{"compound": "B6Zr", "space_group": "Pm-3m", "method": "ML-r²SCAN, quasi-harmonic to first order", "mean linear thermal expansion at 300 K by r2SCAN [10⁻⁶/K]": 6.9}
{"compound": "Mg2Pt3Zr", "space_group": "P-3m1", "method": "ML-DFT-r2SCAN", "mean linear thermal expansion at 300 K [ppm/K]": 13.6}
{"compound": "Sc3NBi", "space_group": "Pbam", "method": "ML-r²SCAN, quasi-harmonic to first order", "mean linear thermal expansion at 300 K by r2SCAN [10⁻⁶/K]": 11.2}
{"compound": "Al2CuLi3Mn6Pd10", "space_group": "I4mm", "method": "ML-DFT-r2SCAN", "mean linear thermal expansion at 300 K [ppm/K]": 14.8}